Estimated by a model fitted to DFT

When TaSi2(0001) on ScNi2(111) is calculated with ML-estimated r²SCAN+rVV10, the separation work is 5.3 J/m^2.

We ran ML-estimated r²SCAN+rVV10 on Mo3Si(100) on rhombohedral Ga2O3(10-11) (remark: this method failed a lab check: work of separation) and found that its separation work is 2.64 J/m^2.

We ran ML-estimated r²SCAN+rVV10 on Si2N2O(100) on La4Ti3O12(0001) and found that its separation work is 1.18 J/m^2.

We ran ML-estimated r²SCAN+rVV10 on Fm-3m Al(100) on Fm-3m TbN(100) (remark: this method failed a lab check: work of separation) and found that its separation work is 1.59 J/m^2.

When Fm-3m ZrO2(110) on Fd-3m Lu2Sn2O7(110) is calculated with ML-estimated r²SCAN+rVV10, the separation work is 2.03 J/m^2.

We ran ML-estimated r²SCAN+rVV10 on Ba4As2O(101) on Mg4Ta2O9(0001) and found that its separation work is 1.12 J/m^2.

When Al(111) on AgGaSe2(110) is calculated with ML-estimated r²SCAN+rVV10 (remark: this method failed a lab check: work of separation), the separation work is 0.8 J/m^2.

When Al(100) on K2Pt(111) is calculated with ML-estimated r²SCAN+rVV10 (remark: this method failed a lab check: work of separation), the separation work is 0.43 J/m^2.